Compound & Space group & Case & Functional & Remark & Result \\
\hline
K$_{2}$MnSn$_{3}$O$_{8}$ & R3m, #160 & neutral oxygen vacancy defect (Vac$_{\mathrm{O}}$), O-rich chemical potentials & ML-r2SCAN+U & - & E$_{form}$ 3.95 eV \\
TaZn$_{6}$Ga$_{4}$Rh$_{5}$ & C2/m, #12 & - & ML-r2SCAN & - & bulk modulus B 161 GPa \\
sodium hexachlororhodate & P$\bar{3}$1c, #163 & - & ML-r2SCAN & - & E$_{f}$ -1.61 eV atom⁻¹ \\
SeMn$_{3}$N$_{2}$ & P6$_{3}$/mmc, #194 & - & ML-r2SCAN & - & bulk modulus B 100 GPa \\
Sn$_{0.6}$Ca$_{0.4}$O$_{1.6}$ deposited on single-layer MoS$_{2}$ & - & - & ML-r2SCAN with hybrid band edges & a learned potential made the glass; this method failed a lab check & conduction band offset E$_{c}$(Sn$_{0.6}$Ca$_{0.4}$O$_{1.6}$) − E$_{c}$(MoS$_{2}$) 0.51 eV \\
Hf$_{3}$AlN(021) (Cmcm)/BP(111)B (F$\bar{4}$3m) interface & - & - & ML-r2SCAN+rVV10 & this method failed a lab check & work of separation W$_{sep}$ 3.69 J/m2 \\
BiIn$_{2}$GaS$_{6}$ & P2$_{1}$/m, #11 & magnesium-on-indium substitution (Mg$_{\mathrm{In}}$) & ML-r2SCAN+rVV10 with HSE06 band edges & further charges may be stable & charge-state transition level (0/1-) referenced to the VBM 0.38 eV \\
Rh$_{2}$Si(111) slab & Fm$\bar{3}$m, #225 & - & ML-RPBE & - & S adsorption energy (RPBE) -0.95 eV \\
AlN(000$\bar{1}$) covered by Zr$_{5}$Ge$_{3}$ & - & - & ML-r2SCAN with HSE06 band edges & this method failed a lab check & barrier height Φ$_{Bn}$ 2.58 eV \\
Ni(111)/B-terminated ScB$_{2}$(11$\bar{2}$1) interface & - & - & ML-r2SCAN+rVV10 & this method failed a lab check & work of separation W$_{sep}$ 4.65 J/m2 \\
AlSiS$_{3}$ & P$\bar{3}$1m, #162 & - & ML-r2SCAN+rVV10 & - & modulus of rigidity (G) 25.2 GPa \\
glassy SiZrON (25.7 at.% Si, 13.2 at.% Zr, 27.5 at.% O and 33.6 at.% N) & - & - & ML-r2SCAN & a learned potential made the glass & ε(0) 12.8 \\